Estimated by a model fitted to DFT

When a Li_i interstitial beside a B_Si substitution in c-Si is calculated with estimated HSE06, the binding energy with pair and constituents neutral is 1.48 eV. When the first-neighbour pair formed by the K_i defect and Ga substituting for Al in α-Al2O3 (space group R-3c) is calculated with ML-estimated HSE06 (remark: shallow levels aren't counted), the ε(+1/-1) − E_V is 6.71 eV. When the As_C–V_C complex in charge state 0 in SiC (space group P63mc) (4H) is calculated with ML-r2SCAN, the migration barrier is 4.24 eV. We ran ML-HSE06 on In at a site normally held by Y directly beside C at a site normally held by O in cubic Y2O3 and found that its fixed-charge binding energy for C_O(+6) + In_Y(0) → C_O–In_Y(+6) is 0.66 eV. When Cl_P with a neighbouring V_P [+3] in InP (zinc-blende) is calculated with estimated r2SCAN, the rate-limiting migration barrier is 2.19 eV. We ran ML-estimated r2SCAN on interstitially diffusing F, q = +1 in SiO2 (α-quartz) and found that its migration barrier is 1.14 eV. We ran surrogate HSE06 on the Mo_Ti-Sr_Ti pair in anatase TiO2 and found that its E_B (neutral) is 4.01 eV. We ran ML-HSE06 on the nearest-neighbour pair of an empty Ge lattice site and the Ge vacancy in rutile GeO2 (remark: shallow levels aren't counted) and found that its transition level above valence band (0/-1) is 1.68 eV. When interstitial Na next to interstitial Ni in monoclinic HfO2 (space group P21/c) is calculated with surrogate HSE06 (remark: shallow levels aren't counted), the E_C − ε(+4/+3) is 4.93 eV. We ran ML-estimated HSE06 on F at an interstitial site with the Na-on-Ga substitution as its nearest neighbour in wurtzite GaN (remark: shallow levels aren't counted) and found that its energy of the -2/-3 transition above the valence band top is 2.14 eV. We ran estimated HSE06 on Mn on Al's site next to a vacancy of N in wurtzite AlN (space group P63mc) (remark: shallow levels aren't counted) and found that its transition level above valence band (+1/0) is 1.74 eV. When Mg occupying one Zr site adjacent to a single Ta atom replacing Hf in HfZrO4 (space group Pc) (an ordered alloy) is calculated with ML-predicted HSE06 (remark: shallow levels aren't counted), the -2/-3 thermodynamic level (from VBM) is 5.35 eV. We ran ML-predicted r2SCAN on Te_O with a neighbouring V_O in the +2 charge state in BeO (wurtzite) and found that its migration barrier is 4.12 eV. When In on Sn's site next to Te on O's site in rutile SnO2 (space group P42/mnm) is calculated with ML-predicted HSE06, the reaction energy gain for In_Sn(-1) + Te_O(+6) → In_Sn–Te_O(+5) is 3.12 eV. When Mg on Cd's site next to Mg on Cd's site in zinc-blende CdTe (space group F-43m) is calculated with ML-predicted HSE06, the neutral-state association energy is 0.05 eV. We ran ML-estimated HSE06 on Cu occupying one W site as a nearest neighbour of Al occupying one W site in tungstenite (WS2) (space group P63/mmc) (remark: shallow levels aren't counted) and found that its ε(-1/-2) referenced to the valence band edge is 0.53 eV.